Estimates, from a fitted model

# ML-estimated melting temperature [kelvin]; ML-estimated Youngs modulus [GPa]; ML-estimated highest phonon frequency [cm⁻¹]; ML-estimated enthalpy of formation [eV/atom]; ML-estimated linear thermal expansion coefficient [10⁻⁶/K]
LaSnIr is 1900, 113, 189, -0.85, 12.2
CoSbSeI3 is 663, 22.6, 244, -0.31, 22.6
Nb<sub>3.91</sub>Ge<sub>0.09</sub> is 2572, 92, 224, -0.06, 7.7
SCl4 is 254, 10.9, 533, -0.30, 38.0
Cs<sub>3</sub>As<sub>2</sub>PSe<sub>3</sub>S<sub>6</sub> is 709, 16.6, 526, -0.74, 29.8
VFe8 is 1573, 210, 325, -0.03, 11.5
W<sub>2</sub>Mn is 2375, 313, 299, 0.07, 7.8
SbF<sub>5</sub> is 374, 34.3, 745, -2.26, 26.0
SrTb4Zn34Rh2 is 1179, 132, 253, -0.31, 17.6
SeO is 496, 27.5, 676, -0.55, 32.3
CF<sub>4</sub>N<sub>2</sub>Se is 239, 10.4, 1832, -0.80, 35.6
Ag2BeGeS4 is 1171, 66, 539, -0.53, 7.2
BaTeSe<sub>3</sub> is 976, 37.3, 216, -1.01, 17.4
SnLi<sub>8</sub>Se<sub>6</sub> is 1174, 46.1, 381, -1.22, 24.2
RhMg<sub>13</sub> is 851, 59, 291, -0.10, 23.1
YZrV2Cd3 is 1321, 116, 261, -0.15, 12.2